# Approximate values from a learned model for materials that may not exist

ML-DFT (r2SCAN) predicts that La3Au on amorphous HfSiO4 (remark: a learned potential made the glass) has an unrelaxed work of separation of 2.68 J m-2.
ML-DFT (r2SCAN) predicts that the amorphous HfSiO4–Ru3Mg interface (remark: a learned potential made the glass) has an unrelaxed work of separation of 1.65 J m-2.
ML-DFT (r2SCAN) gives the amorphous SiO2–crystalline HfC interface (remark: a learned potential made the glass) an unrelaxed work of separation of 1.02 J m-2.
ML-DFT (r2SCAN) predicts that the amorphous Al2O3–crystalline HfZrC2 interface, with 2 O/nm² at the interface (remark: a learned potential made the glass) has an unrelaxed work of separation of 3.19 J m-2.
ML-DFT (r2SCAN) gives the amorphous Al2O3–Mg3Zr interface (remark: a learned potential made the glass) an unrelaxed work of separation of 1.62 J m-2.
ML-DFT (r2SCAN) predicts that crystalline TiNbN2 on amorphous HfO2 (remark: a learned potential made the glass) has an unrelaxed work of separation of 1.86 J m-2.
ML-DFT (r2SCAN) predicts that the amorphous HfSiO4–BaSn interface (remark: a learned potential made the glass) has an unrelaxed work of separation of 1.73 J m-2.
ML-DFT (r2SCAN) gives the amorphous Al2O3–crystalline HfTaC2 interface, with 4.5 O/nm² at the interface (remark: a learned potential made the glass) an unrelaxed work of separation of 2.73 J m-2.
ML-DFT (r2SCAN) predicts that the amorphous ZrO2–Nb3Fe interface (remark: a learned potential made the glass) has an unrelaxed work of separation of 3.34 J m-2.
ML-DFT (r2SCAN) predicts that OsNi on amorphous Al2O3 (remark: a learned potential made the glass) has an unrelaxed work of separation of 1.59 J m-2.
ML-DFT (r2SCAN) predicts that the amorphous ZrO2–crystalline NbZrC2 interface, with 7 O/nm² at the interface (remark: a learned potential made the glass) has an unrelaxed work of separation of 2.98 J m-2.
ML-DFT (r2SCAN) predicts that the amorphous HfO2–crystalline MoNb interface, with 4.5 O/nm² at the interface (remark: a learned potential made the glass) has an unrelaxed work of separation of 2.86 J m-2.